# Estimates from a network trained on simulations for possibly hypothetical materials (not calculations)

ML-HSE06, on the structure from r2SCAN+rVV10 run on monoclinic KNa7O12Se4 (P2_1/c) finished: electronic contribution to the relative permittivity at the HSE06 level = 2.6
ML-r2SCAN meta-GGA run on tetragonal GaGe2O28Sc7Si2Sr8 (P-42_1m) finished: high-frequency relative permittivity = 3.7
ML-HSE06 hybrid DFT run on monoclinic Be15CoO16 (Cm) finished: high-frequency relative permittivity = 3.0
ML-HSE06 hybrid DFT run on tetragonal Be3Ca4N8Sr4Zn (P4/n) finished: high-frequency relative permittivity = 5.0
ML-HSE06 hybrid DFT run on triclinic Cl3EuRb (P-1) finished: high-frequency relative permittivity = 2.6
ML-r2SCANh run on SrTi3Nb4O17 (Cmcm) finished: high-frequency relative permittivity = 4.8
ML-r2SCAN meta-GGA run on rhombohedral Ba2CaP6Pb6 (R3) finished: electronic contribution to the dielectric constant from r2SCAN = 14
ML-r2SCAN and PBEsol run on CsY2TlO7 (Cmcm) finished: high-frequency relative permittivity = 4.9